Machine-learning estimates for possibly hypothetical materials:

formula & theory & remark & valence offset (film less substrate) [eV] \\
\hline
P63/mmc CuAlO2(11-20) on I4/mmm OsAl2(101) & ML-r²SCAN+rVV10 with HSE06 band edges & - & -2.02 \\
film of monoclinic ScAl$_{3}$N$_{4}$(010) [wurtzite (11-20)] on cubic PbSe(110) & ML-r²SCAN+rVV10 with HSE06 band edges & - & -1.74 \\
film of monoclinic ZrSe$_{3}$(001) on aragonite-type NdBO$_{3}$(011) & ML-r²SCAN+rVV10 with HSE06 band edges & 4f levels left out & 0.22 \\
film of hexagonal MoSe$_{2}$(0001) on hexagonal GaN(10-10) & ML-r²SCAN+rVV10 with HSE06 band edges & - & 0.95 \\
film of trigonal MgBr$_{2}$(0001) on orthorhombic LaYO$_{3}$(100) & ML-r²SCAN+rVV10 with HSE06 band edges & - & -1.84 \\
film of half-Heusler YPtSb(110) on orthorhombic BeSiN$_{2}$(010) & ML-r²SCAN+rVV10 with HSE06 band edges & - & 3.26 \\
P63/mmc BN(0001) on F-43m TiNiSn(110) & ML-r²SCAN+rVV10 with HSE06 band edges & - & -2.67 \\
film of cubic BeSe(110) on rhombohedral NaInS$_{2}$(10-11) & ML-r²SCAN+rVV10 with HSE06 band edges & - & 0.70 \\